formula, symmetry, theory, remark, result
RbSrMnI₅ (rubidium strontium manganese iodide), Imm2, ML-r2SCAN+U+rVV10, -, predicted band gap 3.62 eV
Y2Ca3Ir, R-3m, ML-DFT (r2SCAN), -, modulus of rigidity (G) 16.1 GPa
GaP0.375Sb0.625/Ge on GaAs(001), -, ML-HSE06 with spin–orbit coupling, this method failed a lab check, conduction band step from GaP₀.₃₇₅Sb₀.₆₂₅ to Ge -0.21 eV
InP/Al0.25Ga0.75As on GaAs(001), -, ML-HSE06 with spin–orbit coupling, this method failed a lab check, valence band step from Al₀.₂₅Ga₀.₇₅As to InP -0.15 eV